# Neural-network predictions for known or invented materials

Ca3B3N5 [P-1] by ML-DFT-r2SCAN (remark: without LO-TO splitting) → top optical phonon 1619 cm-1
HfMoIr6 [P4/mmm] by ML-DFT-r2SCAN (remark: without LO-TO splitting) → top optical phonon 216 cm-1
BeAl [Pm-3m] by ML-DFT-r2SCAN (remark: without LO-TO splitting) → top optical phonon 403 cm-1
Zn2Ga2S5 [P21] by ML-r2SCANh (remark: without LO-TO splitting) → top optical phonon 395 cm-1
triclinic Cu₇TiV₈O₃₂ [P1] by ML-r2SCAN+U (remark: without LO-TO splitting) → top optical phonon 974 cm-1
rhombohedral FrAcPo₂ [R3̄m] by ML-r2SCAN+rVV10 (remark: without LO-TO splitting) → top optical phonon 108 cm-1
Dy2GeO5 [Cmcm] by ML-PBE0 (remark: without LO-TO splitting) → top optical phonon 797 cm-1
Fe2CoSb4O12 [Cmc21] by ML-r2SCAN+U (remark: without LO-TO splitting) → top optical phonon 747 cm-1